Compound, Space group, Case, Method, Work function [eV]
TiTaSe₄ (titanium tantalum selenide), P2/m, (201̄) slab, ML-r2SCAN+rVV10, 5.1
Mg₃V₇C₈ (magnesium vanadium carbide), I4/m, (001) slab, ML-r2SCAN, 3.9